This document contains no calculations or measurements, only machine-learned estimates of what each named method would give. Some random noise has been added.

The short answer is that the ML-estimated r2SCAN segregation energy (negative when the best interface site is more stable than a site inside the semiconductor) for the N_Si substitutional defect placed at the VSi₂-on-Si (110) interface (remark: an idealized interface) is -3.16 eV.
If ML-estimated r2SCAN is used for Ni (111) on ZnAl₂O₄ (001) with nitrogen at an areal density of 9.2 nm^-2 trapped beneath the film (remark: not checked against measurements), the resulting relaxed work of separation is 0.8 J m-2.
For reference, the ML-estimated r2SCAN segregation energy for the Bi_Si substitutional defect in the interfacial region of Nb/Si (001) (remark: an idealized interface) is -0.83 eV.
The ML-estimated HSE06 data give the E_b for neutral defects (> 0 is attractive) for a Nb interstitial defect paired with a Sc interstitial defect (Nb_i–Sc_i) in C-type yttrium oxide as 0.8 eV.
Using ML-estimated HSE06, we find that the complex binding energy for neutral pair from neutral constituents (energy cost of separating the pair) for H on Si's site next to Se on Si's site in diamond cubic Si (Fd-3m) is 2.9 eV.
We consider the RhGe/SiGe (110) interface with a substitutional phosphorus atom (remark: an idealized interface), for which the ML-estimated r2SCAN segregation energy is -1.08 eV.
The value we adopt for the ML-estimated HSE06 pairing energy (neutral defects, energy released on pairing) of Pd on B's site next to Si on As's site in cubic BAs (F-43m) is 1.3 eV.
For the segregation energy (energy change on moving the dopant from inside the semiconductor to its most stable interface site) of the palladium interstitial where Sc₅Si₃ (Mn5Si3 type) meets Si (111) (remark: an idealized interface), ML-estimated r2SCAN yields -1.48 eV.
Note that the ML-estimated r2SCAN interface segregation energy (referenced to the dopant inside the semiconductor, negative if the best interface site attracts it) for an interstitial manganese atom at an interface site in the PdSi (MnP type)/Si (110) stack (remark: an idealized interface) is -1.1 eV.
With exchange and correlation described by ML-estimated HSE06, the binding energy (positive if they attract) (between neutral defects) for the Be_Ge-Co_Si associate in zinc blende Si0.5Ge0.5 (F-43m, no. 216, ordered alloy structure) is 0.11 eV.
If ML-estimated HSE06 is used for the complex formed by the boron interstitial and the hydrogen interstitial in beta-gallium oxide (C2/m, #12), the resulting binding energy (positive if they attract) (between neutral defects) is 0.3 eV.
The ML-estimated r2SCAN data give the relaxed work of separation for the interface between La (001) and La₂O₃ (0001) containing 7.5e14 atoms/cm² of oxygen (remark: not checked against measurements) as 1.6 J m-2.
With the ML-estimated r2SCAN functional, the work of separation (relaxed separated slabs minus the joined interface, per unit area, with the impurity on its preferred side) for baddeleyite-structured HfO₂ (1̄11) coated with Mg (0001), with 4.6 atoms of chlorine per square nanometre at the boundary (remark: not checked against measurements) works out to about 0.7 J m-2.
